These calculated values have been blurred a little, so none is exact.

Method: approximate r2SCAN (VASP, relaxed, k points: 3); property: shift of the electron barrier; structure: B in a void on the film side of the a-Ti0.50Si0.50/Si interface (wide sample 8, site 1, coordinated by 2 Ti and 4 Si); value: 0.1 eV.
Next is the indium dopant on germanium site 17 (surrounded by 5 Ti, 1 Ge and 3 Si) in an amorphous Ti0.50(Si,Ge)0.50 contact layer on Si0.5Ge0.5 (wide sample 3), where approximate HSE06+SOC puts the shift of the electron barrier at 0.20 eV.
Modelling Ga_Si at the a-Ti0.33Si0.67/Si contact (sample 4, plane 1, site 3, neighbours: 1 Ti, 3 Si) with approximate r2SCAN (Ansatz, on VASP's structure, k points: 4), one finds that the shift of the electron barrier is about 0.02 eV.
The approximate HSE06+SOC prediction for the shift of the electron barrier of B_Si at the a-Ti0.50Si0.50/Si contact (sample 7, plane 1, site 3, neighbours: 4 Ti, 2 Si) is 0.2 eV.
For reference, the approximate r2SCAN (Ansatz, on VASP's structure) shift of the electron barrier for P for Si in plane 3 (site 1, with 2 Ge and 2 Si as neighbours) at a contact of amorphous Ti0.50(Si,Ge)0.50 on Si0.5Ge0.5, sample 12 is about -0.85 eV.
The approximate HSE06+SOC functional places the shift of the electron barrier for the boron dopant replacing silicon at site 2 of atomic plane 4 (coordinated by 4 Si) at the interface between silicon and amorphous Ti0.50Si0.50, sample 10 at 0.97 eV.
In approximate HSE06+SOC, the shift of the electron barrier associated with the antimony dopant replacing silicon at site 4 of atomic plane 3 (coordinated by 4 Si) at the interface between silicon and amorphous Mo0.33Si0.67, sample 2 is about -0.6 eV.
We consider the carbon dopant replacing silicon at site 1 of atomic plane 1 (coordinated by 4 Si) at the interface between silicon and amorphous Ni0.50Si0.50, sample 3, for which the approximate HSE06+SOC shift of the electron barrier is -0.01 eV.
With exchange and correlation described by approximate HSE06 (VASP, unrelaxed), the shift of the electron barrier for the indium dopant replacing silicon at site 4 of atomic plane 2 (coordinated by 4 Si) at the interface between silicon and amorphous Mo0.33Si0.67, sample 2 is about 0.1 eV.
The approximate r2SCAN (Ansatz, unrelaxed) functional places the shift of the electron barrier for P for Si in plane 5 (site 1, with 4 Si as neighbours) at a contact of amorphous Co0.50Si0.50 on Si, sample 1 at -0.8 eV.
